In$_{0.0625}$Al$_{0.5625}$Ga$_{0.375}$As–GaAs heterointerface on In$_{0.1875}$Ga$_{0.8125}$As(001) | ML-HSE06 + spin-orbit coupling (remark: this method failed a lab check) | valence band discontinuity ΔE$_{v}$ (positive if higher in In$_{0.0625}$Al$_{0.5625}$Ga$_{0.375}$As): -0.34 eV